formula & functional & remark & separation work [J/m2] \\
\hline
Rh (111)/orthorhombic perovskite-structured SrHfO3 (001) interface & ML-r²SCAN+rVV10 & this method failed a lab check & 1.57 \\
Tl (0001)/Hf-terminated orthorhombic perovskite-structured SrHfO3 (010) interface & ML-r²SCAN+rVV10 & this method failed a lab check & 0.64 \\
Al (111)/rhombohedral perovskite-structured LaAlO3 (10−10) interface & ML-r²SCAN+rVV10 & this method failed a lab check & 0.99 \\
Mg (0001)/thortveitite-structured Sc2Si2O7 (111) interface & ML-r²SCAN+rVV10 & this method failed a lab check & 0.71 \\
Pd (111)/TiSi2 (001) (C54 type) interface & ML-r²SCAN+rVV10 & this method failed a lab check & 4.61 \\
V(110) on LaAlO3(10−10) (rhombohedral perovskite structure) & ML-r²SCAN+rVV10 & this method failed a lab check & 2.11 \\
Cu (111)/M′-fergusonite-structured YTaO4 (−111) interface & ML-r²SCAN+rVV10 & this method failed a lab check & 0.81 \\
Co (0001)/delafossite-structured CuAlO2 (01−12) interface & ML-r²SCAN+rVV10 & this method failed a lab check & 1.45 \\
Ru (0001)/molybdenum disilicide-structured MoSi2 (101) interface & ML-r²SCAN+rVV10 & this method failed a lab check & 4.70 \\
La(111) on SrMoO4(001) (scheelite structure) & ML-r²SCAN+rVV10 & this method failed a lab check & 1.59 \\
Zn (0001)/Hf-terminated orthorhombic perovskite-structured SrHfO3 (010) interface & ML-r²SCAN+rVV10 & this method failed a lab check & 0.80 \\
CuAu (101)/SiO2 (0001) (quartz type) interface & ML-r²SCAN+rVV10 & this method failed a lab check & 0.33 \\
Sn (100)/rhombohedral trifluoride-structured AlF3 (10−10) interface & ML-r²SCAN+rVV10 & this method failed a lab check & 0.19 \\
Cu3Au (111)/Al-terminated γ-LiAlO2-structured LiAlO2 (101) interface & ML-r²SCAN+rVV10 & this method failed a lab check & 1.23 \\
Sb (0001)/trigonal boria-structured B2O3 (01−11) interface & ML-r²SCAN+rVV10 & this method failed a lab check & 0.19 \\
Ru(0001) on W2C(111) (ζ-Fe2N structure) & ML-r²SCAN+rVV10 & this method failed a lab check & 4.37 \\